Machine-learning estimates, not calculations

film of tetragonal TiGa3 (001) on hcp Er (10-10); ML-r2SCAN+rVV10; work per unit area to separate the interface into two free surfaces: 3.1 J/m2
film of cubic CdTe (110) on PbFCl-type CaHBr (001); ML-r2SCAN+rVV10; work per unit area to separate the interface into two free surfaces: 0.2 J/m2
film of hexagonal Mg (10-10) on tetragonal MnIr (101); ML-r2SCAN+rVV10; work per unit area to separate the interface into two free surfaces: 2.7 J/m2
C2/m Pt3Si(10-1) on R3m BaTiO3(11-20); ML-r2SCAN+rVV10 (remark: this method failed a lab check: work of separation); work per unit area to separate the interface into two free surfaces: 1.4 J/m2
P213 PtAl(111) on Fd-3m Si(111); ML-r2SCAN+rVV10 (remark: this method failed a lab check: work of separation); work per unit area to separate the interface into two free surfaces: 3.7 J/m2
film of orthorhombic ZrSi (001) on cubic ZrIr3 (100); ML-r2SCAN+rVV10; work per unit area to separate the interface into two free surfaces: 5.2 J/m2
Pm-3m PrB6(111) on Pm-3m HfRu(111); ML-r2SCAN+rVV10; work per unit area to separate the interface into two free surfaces: 3.4 J/m2
film of cubic Ir (100) on orthorhombic AgCuS (100); ML-r2SCAN+rVV10 (remark: this method failed a lab check: work of separation); work per unit area to separate the interface into two free surfaces: 2.8 J/m2
F-43m TiNiSn(110) on Pnma Sr3GeO(100); ML-r2SCAN+rVV10; work per unit area to separate the interface into two free surfaces: 1.5 J/m2
film of rhombohedral Ba3W2O9 (01-12) on cubic BaSnO3 (110); ML-r2SCAN+rVV10; work per unit area to separate the interface into two free surfaces: 1.2 J/m2
film of tetragonal Pd4S (100) on orthorhombic antiperovskite Ba3GeO (010); ML-r2SCAN+rVV10 (remark: this method failed a lab check: work of separation); work per unit area to separate the interface into two free surfaces: 1.8 J/m2
Sb (0001) coating on SrVO3 (110) (cubic perovskite type); ML-r2SCAN+rVV10 (remark: this method has passed no lab check, and failed one on pairs that react); reversible work per unit area to separate the interface into two free surfaces: 0.4 J/m2
film of hexagonal Ti2InN (0001) on L10 MnPt (110); ML-r2SCAN+rVV10; work per unit area to separate the interface into two free surfaces: 4.6 J/m2
film of hexagonal Hf2S (0001) on zircon-type ZrSiO4 (100); ML-r2SCAN+rVV10 (remark: this method failed a lab check: work of separation); work per unit area to separate the interface into two free surfaces: 2.1 J/m2
R-3m Sr3V2O8(01-12) on P21/m ZrSe3(001); ML-r2SCAN+rVV10; work per unit area to separate the interface into two free surfaces: 0.3 J/m2
film of hexagonal TaSi2 (10-10) on cubic ThN (100); ML-r2SCAN+rVV10; work per unit area to separate the interface into two free surfaces: 2.4 J/m2
film of hexagonal Pm (0001) on InSe (0001) [P-6m2]; ML-r2SCAN+rVV10 (remark: this method failed a lab check: work of separation); work per unit area to separate the interface into two free surfaces: 1.9 J/m2
film of rhombohedral Sb2Te3 (0001) on antifluorite K2Te (111); ML-r2SCAN+rVV10; work per unit area to separate the interface into two free surfaces: 0.2 J/m2
film of cubic Mo3Si (111) on cubic Si (111); ML-r2SCAN+rVV10 (remark: this method failed a lab check: work of separation); work per unit area to separate the interface into two free surfaces: 4.3 J/m2
film of rhombohedral NaHoS2 (0001) on trigonal CaMg2Sb2 (0001); ML-r2SCAN+rVV10; work per unit area to separate the interface into two free surfaces: 0.7 J/m2
film of cubic Na2S (110) on rhombohedral KErTe2 (10-14); ML-r2SCAN+rVV10; work per unit area to separate the interface into two free surfaces: 0.6 J/m2
film of trigonal La2O2Se (0001) on orthorhombic Sr2Si (100); ML-r2SCAN+rVV10; work per unit area to separate the interface into two free surfaces: 0.6 J/m2
film of α-Ti3AlC2 (0001) on orthorhombic SrCaSn (100); ML-r2SCAN+rVV10 (remark: this method failed a lab check: work of separation); work per unit area to separate the interface into two free surfaces: 1.5 J/m2
Pm-3m LiTl(110) on Fd-3m LaRh2(111); ML-r2SCAN+rVV10; work per unit area to separate the interface into two free surfaces: 2 J/m2
Pm-3m YbIn(110) on P63/mmc V2AlC(0001); ML-r2SCAN+rVV10; work per unit area to separate the interface into two free surfaces: 3.1 J/m2
film of pyrochlore Bi2Ru2O7 (111) on trigonal La2O2S (0001); ML-r2SCAN+rVV10 (remark: this method failed a lab check: work of separation); work per unit area to separate the interface into two free surfaces: 1 J/m2
Mg (0001) coating on Sr-terminated SrSnO3 (010) (orthorhombic perovskite type); ML-r2SCAN+rVV10 (remark: this method failed a lab check: a work of adhesion's change between two substrates); reversible work per unit area to separate the interface into two free surfaces: 0.8 J/m2
film of cubic Pd3Sn (111) on orthorhombic Cu3Sn (100); ML-r2SCAN+rVV10; work per unit area to separate the interface into two free surfaces: 2.7 J/m2
film of orthorhombic CaTi2O4 (010) on orthorhombic BaPd (111); ML-r2SCAN+rVV10; work per unit area to separate the interface into two free surfaces: 1.5 J/m2
Cccm SrGa2Te4(110) on I41/amd YPO4(100); ML-r2SCAN+rVV10; work per unit area to separate the interface into two free surfaces: 0.6 J/m2
P6/mmm NbB2(0001) on Fm-3m Co(110); ML-r2SCAN+rVV10; work per unit area to separate the interface into two free surfaces: 4.7 J/m2
film of orthorhombic LaRh (010) on tetragonal Cu2CdSnS4 (001); ML-r2SCAN+rVV10 (remark: this method failed a lab check: work of separation); work per unit area to separate the interface into two free surfaces: 2.3 J/m2